Surrogate-model predictions for real and hypothetical materials:

hexagonal AuSn (0001)/orthorhombic LaBO3 (101) interface; ML-r2SCAN+rVV10 (remark: this method failed a lab check); separation work 0.70 J m⁻²
Sr6TiAlFe6O18 [Cm]; ML-r2SCAN+U and HSE06; ion-clamped dielectric constant 4.80
Sr4BiPO [I4mm], neutral Sr vacancy defect (VSr), Sr-rich; ML-r2SCAN; defect formation energy 3.46 eV
Y-Co-Al compound Y6CoAl2 [P-62m], (20-21) face; ML-RPBE; E_ad of H using RPBE -0.97 eV
YErGeTe4 [Cmcm], (130) surface; ML-r2SCAN (remark: 4f levels left out); ionization potential (IP) 4.87 eV
H2ZnO2 [P2_1/c]; ML-r2SCAN; direction-averaged phonon thermal conductivity of the isotopically pure crystal at room temperature from the Boltzmann transport equation with r2SCAN 4.0 W m⁻¹ K⁻¹
Ag5CuV2O8 [P1]; ML-HSE06; predicted E_gap 1.93 eV
Ti5Re3Cd2 [P4mm]; ML-r2SCAN; predicted E_gap 0.00 eV
Rb8O3Cl2 [C2/m], substitutional N on the O site (NO); ML-r2SCAN with HSE06 band edges (remark: further charges may be stable); acceptor ionization energy (1-/0) 2.39 eV
C11H7AuIN [P-1]; ML-r2SCAN+rVV10; effective mass of a hole (m*_h) 3.6 m0
MnRu/a-Al2O3; ML-r2SCAN (remark: a learned potential made the glass; this method failed a lab check); effective gate work function φ_m,eff 4.43 eV
a-Sc2Hf2O7/4H-SiC interface; ML-r2SCAN with hybrid band edges (remark: a learned potential made the glass; this method failed a lab check); conduction band offset (Sc2Hf2O7 minus 4H-SiC) 0.73 eV
hexagonal YSi2 (11-20)/orthorhombic GeAsSe (001) interface; ML-r2SCAN+rVV10 with HSE06 band edges (remark: this method failed a lab check); n-type Schottky barrier 0.54 eV
Sr3BrBe [R3]; ML-r2SCAN; rigidity modulus 8.4 GPa
Cr8Ga3SiMo3C3 [P3m1]; ML-r2SCAN; rigidity modulus 112 GPa
Zr2N2Te [I4/mmm]; ML-r2SCAN; predicted E_gap 0.28 eV
sodium magnesium zirconium nitride Na2MgZr2N4 [Pm], neutral N vacancy defect (VN), N-rich; ML-r2SCAN; defect formation energy 3.46 eV
gallium hafnium oxide Ga2HfO5 [Cmcm]; ML-r2SCAN; effective mass of a hole (m*_h) 1.88 m0
PbHf0.25Sn0.75O3/BiInO3 on AgNbO3(001); an ML model of a dielectric-dependent hybrid + spin-orbit coupling (remark: this method failed a lab check); valence band offset of PbHf0.25Sn0.75O3 with respect to BiInO3 -0.25 eV
Rb2KAlO3 [P21], Rb migration by the interstitial mechanism, charge: 3, path: the easiest; ML-HSE06 on a learned potential's paths; diffusion energy barrier 0.15 eV
monolayer Bi2Te3 on Fe(110); ML-r2SCAN+rVV10; rigid work of separation 2.30 J m⁻²
Hg3SnTe2Cl6 [C2/m]; ML-r2SCAN+rVV10; effective mass of a hole (m*_h) 1.75 m0
titanium gallium silicide Ti2GaSi [Amm2]; ML-PBEsol; resistivity ρ at 300 K 22.0 μΩ·cm
NaFe3O4 [R-3m], (01-18) surface; ML-PBEsol; surface formation energy 0.77 J m⁻²
In0.125Ga0.875As/Al0.25Ga0.75Sb on GaSb(001); ML-HSE06 + spin-orbit coupling (remark: this method failed a lab check); valence band offset of In0.125Ga0.875As with respect to Al0.25Ga0.75Sb -0.16 eV
InGaAs (31.25% In)/In0.5625Al0.4375As0.875Sb0.125 interface, coherently strained to (001)-oriented InP; ML-HSE06 + spin-orbit coupling (remark: this method failed a lab check); valence band offset of In0.3125Ga0.6875As with respect to In0.5625Al0.4375As0.875Sb0.125 0.08 eV
lithium scandium plutonium sulfide Li2ScPuS4 [Cmce]; ML-HSE06; predicted E_gap 1.85 eV
rhombohedral NaRhO2 (0001) on trigonal GaPO4 (0001), lattice match 2; ML-r2SCAN+rVV10 with HSE06 band edges; valence band offset of NaRhO2 with respect to GaPO4 2.79 eV
Mg3Ta2Cd3N2O7 [P2_12_12_1]; ML-r2SCAN (remark: without LO-TO splitting); maximum zone-center phonon frequency (no LO-TO splitting) 865 cm-1
Zr5Ti8B6C7 [I4/mmm], (101) surface; an ML model of the study of adsorption in HSE06+D4 (starting from r2SCAN's structures); hydrogen adsorption energy E_ads at the HSE06-D4 level -1.45 eV
magnesium copper arsenide Mg3Cu20As6 [Fm-3m], (111) face; ML-BEEF-vdW, on RPBE's structures; ΔE_ads of O* (DFT, BEEF-vdW) 0.16 eV
MnCoNi3Hg2O11 [P63/mmc], at 300 K; ML-r2SCAN+U; lattice contribution to thermal conductivity in the isotopically pure limit 12.7 W m⁻¹ K⁻¹